# Output of a DFT surrogate for possibly hypothetical materials (not first-principles results)

Task: estimate the ML-r2SCAN+rVV10 result for SrMo3Te3 [P63/m].
Answer: mean vibrational frequency 146 cm-1

Q: What does ML-r2SCAN+rVV10 give for Ag2Se2Ru [C2/m]?
A: The mean vibrational frequency is 133 cm-1.

Q: What does ML-r2SCAN+U give for MnGa2TeO6 [C2/c]?
A: The mean vibrational frequency is 351 cm-1.

Q: What does ML-r2SCAN give for BaGeP2 [C2/c]?
A: The mean vibrational frequency is 188 cm-1.

Q: What does ML-r2SCAN+U give for NiMn2Ti3(VO4)6 [R3]?
A: The mean vibrational frequency is 395 cm-1.

Task: estimate the ML-r2SCAN+rVV10 result for Ba3Ge2C2 [P21/m].
Answer: mean vibrational frequency 232 cm-1

Task: estimate the ML-r2SCAN result for CrIrSe [P21/c].
Answer: mean vibrational frequency 173 cm-1

Q: What does ML-r2SCAN give for HfVPb [Cm]?
A: The mean vibrational frequency is 133 cm-1.

Task: estimate the ML-r2SCAN+rVV10 result for Ba9Al5As11 [P-1].
Answer: mean vibrational frequency 144 cm-1

Task: estimate the ML-r2SCAN result for LaGa3Sb4O16 [P21/c].
Answer: mean vibrational frequency 390 cm-1

Task: estimate the ML-r2SCAN+rVV10 result for AcSmAg2SeS3 [R-3m].
Answer: mean vibrational frequency 138 cm-1

Q: What does ML-r2SCAN give for BaMnAg4RhF12 [C2/m]?
A: The mean vibrational frequency is 217 cm-1.